Compound  Symmetry  Functional  Remark  Result
Sc₂IrO₅  Pm  ML-r²SCAN+rVV10  -  formation energy from the elements -2.7 eV per atom
melt-quenched amorphous 85.7SiO₂–12.6Sc₂O₃–1.7Ta₂O₅ (mol%)  -  ML-r2SCAN  a learned potential made the glass  energy of formation per atom -3.1 eV per atom